Compound; Symmetry; Theory; Remark; Predicted VBM–CBM gap [eV]
ordered Cs₀.₅Li₅.₅VTa₃O₈; No. 44; ML-hybrid DFT (HSE06); -; 1.3
CrTlO₂; No. 166; ML-hybrid DFT (HSE06); -; 0.2
Rh₃RuHf₄; No. 72; ML-hybrid DFT (HSE06); -; 0.0
Na5Ga11Sb6SiSe9S3; P1; ML-G0W0 with spin-orbit coupling; -; 1.9
Au₃Ir₄AgCa₈C₄; No. 1; ML-hybrid DFT (HSE06); -; 0.0
Cd₇PbAg₁₆Ge₈Se₃₂; No. 1; ML-HSEsol; -; 1.2
IrVCa₂O₆; No. 148; ML-hybrid DFT (HSE06); -; 1.4
C₂₄H₂₀N₆O₂; No. 2; ML-hybrid DFT (HSE06); -; 3.1
CoMnMgCs₂F₈; No. 11; ML-hybrid DFT (HSE06); -; 4.7
PdNa₂O₃; No. 12; ML-hybrid DFT (HSE06); -; 2.8
NiTb₂SrO₅; No. 71; ML-hybrid DFT (HSE06); 4f levels left out; 3.5
LuSb₂₄As₇S₄₈; No. 8; ML-hybrid DFT (HSE06); -; 1.9
C₅H₉O₂N; No. 14; ML-hybrid DFT (HSE06); -; 6.4
langasite-type calcium gallogermanate; -; ML-G0W0 with spin-orbit coupling; -; 6.0
Sc₃Lu₂O₇; No. 8; ML-hybrid DFT (HSE06); -; 0.8
NbZr₁₀Sr₂O₉; No. 71; ML-hybrid DFT (HSE06); -; 0.0
Nb₂HfO₇; No. 107; ML-hybrid DFT (HSE06); -; 3.1
BeRa₂C₄N₂; No. 14; ML-hybrid DFT (HSE06); -; 2.5
Cd3Ru2Ge3O12; I-4; ML-hybrid DFT (HSE06); -; 1.7
CsCoC4O4; I-4; ML-hybrid DFT (HSE06); -; 5.1
NbTa₂LaN₆; No. 1; ML-hybrid DFT (HSE06); -; 2.0
Tc₂RuSr₃O₉; No. 8; ML-hybrid DFT (HSE06); -; 1.5
ordered Cs₀.₆K₀.₄PaAs₂; No. 148; ML-QSGW; -; 1.9
In2GeSe2; R3m; ML-hybrid DFT (HSE06); -; 0.9